Approximate values: calculated results with some random noise added.

The approximate r²SCAN functional places the grain boundary segregation energy per defect for a Σ3(112) grain boundary in W with O at interstitial site 1 at about -1.56 eV.
The predicted migration barrier in all three dimensions for hafnium interstitial migration in yttrium aluminum oxide (Y3Al5O12) (Ia-3d, garnet, charge state +4) (remark: r2SCAN's barrier changed by -0.31 eV from the smaller supercell to the larger, so it may not be converged in the cell's size; In r2SCAN a form with the displaced host atom further from the guest, or the host further rearranged, lies up to 0.2 eV below the lowest compact form), using approximate HSE06, is about 2.0 eV.
Note that the approximate r²SCAN ΔE_m for migration in the (1 0 0) plane for fluorine interstitial migration in hafnium oxide (HfO2) (P21/c, monoclinic, charge state -1) is about 1.7 eV.
If approximate HSE06 (VASP, unrelaxed) is used for sulfur replacing silicon at site 1 (surrounded by 3 Ge and 1 Si) in atomic layer 2 of sample 10 of an amorphous Ti0.50(Si,Ge)0.50 contact on Si0.5Ge0.5, the resulting ΔΦ_Bn is -0.31 eV.
Here the binding energy for neutral defects (energy released on pairing) for N(O)-P(Si) in zircon-type ZrSiO4 is given by approximate HSE06 as about 4.31 eV.
Our approximate r²SCAN estimate of the E_f^vac for migration of the Cr(Mo)–V(Mo) pair in Mo (Im-3m, bcc) is about 3.2 eV.
Question: For La(Hf)-Zr(Hf) in monoclinic HfO2 (P21/c) (remark: the host may rearrange around La_Hf(+1)), what is the binding energy for La(Hf)^• + Zr(Hf)^× → (La(Hf)-Zr(Hf))^• (energy released on pairing) in approximate PBE0? Answer: -0.1 eV.
At the approximate r²SCAN level, the migration barrier along [0 0 1] for bromine interstitial migration in tin oxide (SnO2) (P42/mnm, rutile, charge state +1) is 0.46 eV.
The approximate r²SCAN number for the free energy of solute segregation to grain boundaries of Ru alloyed with F (T = 650 K) is -1.90 eV.
